# A fitted model's guesses for real and hypothetical materials

formula	functional	remark	work of separation [J/m²]
Ni3N(0001) on a MoSi2(110) substrate	ML-r²SCAN+rVV10	this method failed a lab check	4.76